Surrogate-model predictions

Compound & Method & Remark & Work of separation [J/m²] \\
\hline
P63mc GaN(10-10) on F-43m BeS(110) & ML-predicted r2SCAN+rVV10 & - & 0.93 \\
δ-ZnCl2(110) on tetragonal rubidium tetrafluoroaluminate (100) & ML-predicted r2SCAN+rVV10 & - & 0.53 \\
tetragonal lead tetrafluoride (001) on stannite Cu2CdGeTe4(001) & ML-predicted r2SCAN+rVV10 & - & 1.45 \\
pyrite-type copper disulfide (100) on orthorhombic platinum monogermanide (001) & ML-predicted r2SCAN+rVV10 & - & 1.03 \\
P-421c Pd4Se(100) on P4/mmm CuAu(101) & ML-predicted r2SCAN+rVV10 & - & 3 \\
hexagonal dihafnium sulfide (0001) on cubic HoTl(111) & ML-predicted r2SCAN+rVV10 & - & 2.74 \\
Chevrel-phase Mo3Te4(10-11) on CsCl-type SmRh(100) & ML-predicted r2SCAN+rVV10 & - & 2.31 \\
rock-salt indium monotelluride (111) on hexagonal molybdenum disulfide (0001) & ML-predicted r2SCAN+rVV10 & this method failed a lab check: work of separation & 0.37 \\
orthorhombic perovskite sodium magnesium fluoride (101) on orthorhombic rubidium trisulfide (010) & ML-predicted r2SCAN+rVV10 & - & 0.68 \\
antifluorite diiridium phosphide (110) on cubic magnesium aluminate (110) & ML-predicted r2SCAN+rVV10 & this method failed a lab check: work of separation & 1.48 \\
Cmcm YBO3(100) on F-43m HoNiSb(110) & ML-predicted r2SCAN+rVV10 & - & 1.68 \\
gallium(010)/titanium monoboride (210) & ML-predicted r2SCAN+rVV10 & this method has passed no lab check, and failed one on pairs that react & 2.89 \\
P63/m Nb3Te4(10-10) on I41/a SrMoO4(001) & ML-predicted r2SCAN+rVV10 & this method failed a lab check: work of separation & 0.95 \\
Pm-3m HoTl(110) on I4/mmm Sr2TiO4(001) & ML-predicted r2SCAN+rVV10 & this method failed a lab check: work of separation & 1.3 \\
orthorhombic Ag3Sn(001) on rock-salt indium monotelluride (100) & ML-predicted r2SCAN+rVV10 & - & 0.86 \\
P-6m2 WC(10-10) on P63/mmc Ti3Al(10-10) & ML-predicted r2SCAN+rVV10 & - & 5.21 \\
Be(0001) on Mo2C(111) (ζ-Fe2N structure) & ML-predicted r2SCAN+rVV10 & this method has passed no lab check, and failed one on pairs that react & 3.14 \\
MAX-phase V2GaC(0001) on trigonal Ti3O(0001) & ML-predicted r2SCAN+rVV10 & - & 5.06 \\
iridium(001)/Si-terminated titanium silicon carbide (0001) & ML-predicted r2SCAN+rVV10 & this method has passed no lab check, and failed one on pairs that react & 6.05 \\
Fm-3m LaBi(100) on R-3m BaSiF6(11-20) & ML-predicted r2SCAN+rVV10 & this method failed a lab check: work of separation & 0.42 \\
body-centered tetragonal indium(101) on hexagonal PtSn(10-11) & ML-predicted r2SCAN+rVV10 & - & 2.37 \\
Ag(111) on V2C(110) (ζ-Fe2N structure) & ML-predicted r2SCAN+rVV10 & this method has passed no lab check, and failed one on pairs that react & 2.53 \\
cubic BaMoO3(100) on hexagonal niobium nitride (10-10) & ML-predicted r2SCAN+rVV10 & - & 2.45 \\
monoclinic Pt3Si(11-1) on tetragonal zinc fluoride (101) & ML-predicted r2SCAN+rVV10 & this method failed a lab check: work of separation & 1.04 \\